Calculated results with some random noise added

Task: estimate the approximate HSE06 result for an Al atom occupying an Y site paired with Ca substituting for Y in cubic Y2O3 (Ia-3).
Answer: E_C − ε(0/-1) 4.94 eV

Task: estimate the approximate HSE06 result for a nearest-neighbor pair of Ti replacing a Si atom and Ge substituting for Si in 4H-SiC.
Answer: distance of the 0/-1 level below the conduction band -0.09 eV

Task: estimate the approximate HSE06 result for gallium in place of one aluminum atom next to substitutional nitrogen on the oxygen sublattice in α-Al2O3.
Answer: depth of the +2/+1 level below the CBM 7.18 eV

Task: estimate the approximate HSE06 result for the Mg vacancy next to an O vacancy in rock-salt MgO.
Answer: transition level below conduction band (0/-1) 2.61 eV

Task: estimate the approximate HSE06 result for Al on Si's site next to Se on Si's site in diamond cubic Si (Fd-3m) (remark: at or just beyond a band edge in HSE06).
Answer: transition level below conduction band (0/-1) -0.23 eV

Q: What does approximate HSE06 give for the H_i defect directly beside a vacancy left by a missing Sb atom in zinc-blende GaSb (F-43m) (remark: v_Sb–H_i can rearrange into a lower defect)?
A: The ε(+2/0) measured down from the conduction band edge is 0.94 eV.

Q: What does approximate HSE06 give for S on O's site next to interstitial O in monoclinic HfO2 (P21/c) (remark: S_O–O_i(+6) has rearranged away from the named sites; S_O–O_i(+6) may not be converged; S_O–O_i(+4) has rearranged away from the named sites)?
A: The +6/+4 level below the conduction band minimum is 4.26 eV.

Q: What does approximate HSE06 give for Mg on Ga's site next to P on N's site in wurtzite GaN (remark: Mg_Ga–P_N(+5) may not be converged; Mg_Ga–P_N can rearrange into a lower defect)?
A: The depth of the +5/0 level below the CBM is 2.76 eV.

Q: What does approximate HSE06 give for the N_O-O_N complex in orthorhombic Si2N2O?
A: The transition level below conduction band (+1/0) is 5.39 eV.

Task: estimate the approximate HSE06 result for a single O vacancy with the Al-on-Sc substitution as its nearest neighbour in bixbyite Sc2O3.
Answer: transition level below conduction band (+1/0) 1.42 eV

Q: What does approximate HSE06 give for the nearest-neighbour configuration of the B-on-N substitution and one B atom in place of a host N atom in bulk hexagonal BN?
A: The energy of the 0/-1 transition below the conduction band bottom is 1.37 eV.

Task: estimate the approximate HSE06 result for a B_Be substitution in wurtzite BeO.
Answer: depth of the -1/-3 level below the CBM 1.45 eV